Approximate values from a learned model for possibly hypothetical materials.

When a film of Ga(010) on TiO2-ended BaTiO3(001) is calculated with ML-r2SCAN+rVV10 with HSE06 band edges, the n-type barrier height is 0.0 eV.

When a film of Ir(001) on YF3(001) is calculated with ML-r2SCAN+rVV10 with HSE06 band edges, the n-type barrier height is 5.0 eV.